## amorphous Al86Y11Si3 oxide
ML-r²SCAN results
remark: a learned potential made the glass
static dielectric constant ε_0: 9.5

## MgNb6O16 in Cm, no. 8
ML-r²SCAN results
hole effective mass: 4.5 m0

## Al-B glass (26 at.% B, balance Al, 2.116 g/cm3)
ML-r2SCAN+rVV10 results
remark: a learned potential made the glass
Young modulus: 111 GPa

## K2BeSnSe4 in I-42m, no. 121
ML-revTPSS results
estimated band gap: 1.74 eV